Surrogate-model predictions

## 4H-silicon carbide (P6₃mc, hexagonal), H–Pt defect pair (Hᵢ–Pt_Si)
ML-HSE results
remark: shallow levels aren't counted
(0/-) defect level above the top of the valence band: 1.95 eV

## HZO (Pc, monoclinic), La–Be defect pair (La_Hf–Be_Hf), an ordered alloy
ML-HSE results
remark: shallow levels aren't counted
(0/-) defect level above the top of the valence band: 0.99 eV

## theta-Al2O3 (C2/m), In on Al's site next to Li on Al's site
ML-estimated HSE results
remark: shallow levels aren't counted
(+/0) defect level above the top of the valence band: 0.52 eV

## m-hafnium oxide, N–In defect pair (Nᵢ–In_Hf)
estimated HSE results
remark: shallow levels aren't counted
(2-/4-) defect level above the top of the valence band: 3.92 eV

## aluminum nitride, Cl–C defect pair (Clᵢ–C_N)
estimated HSE results
remark: shallow levels aren't counted
(2+/+) defect level above the top of the valence band: 0.31 eV

## beta-gallium oxide, N–As defect pair (Nᵢ–As_Ga)
ML-predicted HSE results
remark: shallow levels aren't counted
(3+/+) defect level above the top of the valence band: 1.51 eV

## hexagonal boron nitride, Sr–Sr defect pair (Sr_B–Sr_B)
surrogate HSE results
remark: shallow levels aren't counted
(+/0) defect level above the top of the valence band: 1.7 eV

## zincite (ZnO), K on Zn's site next to Li on Zn's site
estimated HSE results
remark: shallow levels aren't counted
(-/2-) defect level above the top of the valence band: 1.12 eV

## beta-Si3N4 (P63/m), Al on Si's site next to Zn on Si's site
surrogate HSE results
remark: shallow levels aren't counted
(+/0) defect level above the top of the valence band: 0.02 eV